Estimates, from a fitted model

For each compound: ML-estimated refractive index; ML-estimated enthalpy of formation [eV/atom]; ML-estimated modulus of compression [GPa]; ML-estimated bandgap [eV]
TiSi$_{2}$H$_{8}$N$_{4}$F$_{8}$ is 1.51 -1.87 21.2 4.7
Mg$_{0.2}$Ni$_{0.2}$Co$_{0.2}$Cu$_{0.2}$Zn$_{0.168}$Mn$_{0.032}$O is 2.27 -1.63 143 2.1
Na2BeInF7 is 1.36 -3.08 41.9 7.3
Rb$_{2}$NbF$_{7}$ is 1.44 -3.27 18.6 6.1
FeH$_{2}$PbO$_{2}$F$_{3}$ (P$\bar{1}$) is 1.85 -1.82 53 2.8
LiCeO$_{2}$ (I4$_{1}$/amd) is 1.98 -3.19 103 2.7
K2Sb2S3O12 is 1.69 -1.70 23.3 4.6
TlPPb4O8 is 2.21 -1.49 44.0 2.6
Ca3HfH12Se2O17 is 1.61 -1.73 46.2 5.3
Ce$_{6}$O$_{4}$ClN$_{3}$ is 2.39 -2.93 97 1.8
Lu$_{2}$CBr$_{2}$ is 2.64 -1.53 42.1 1.1
Lu$_{2}$Fe$_{2}$O$_{7}$ is 2.72 -2.63 183 0.9
F$_{2}$Te is 1.84 -1.66 26.2 3.1
SrMg(SiO3)2 is 1.67 -3.33 104 7.6
CrH$_{2}$PbO$_{2}$F$_{3}$ is 1.82 -1.99 47.0 3.1
Mg$_{3}$Be$_{3}$Sn$_{3}$P$_{8}$ is 3.26 -0.39 67 1.4
Zn3Si6Ga2O18 is 1.64 -2.73 138 6.8
RbAg(CAs)$_{2}$ (P$\bar{3}$1c) is 2.12 0.35 15.9 2.7
InCl$_{3}$O$_{9}$ is 1.63 -0.34 18.9 6.2
NCs$_{4}$CdF$_{3}$ is 1.78 -1.79 21.0 2.2
NaLa$_{0.98}$Pr$_{0.02}$W$_{2}$O$_{8}$ is 1.99 -2.67 88 4.3
Ba$_{0.8}$Sr$_{0.2}$SO$_{4}$ is 1.63 -2.53 56 8.0
Li$_{2}$YbV$_{3}$Mo$_{2}$O$_{16}$ is 1.98 -2.47 82 2.8
Zn$_{2}$SCl$_{2}$O$_{3}$ is 1.67 -1.48 25.6 5.5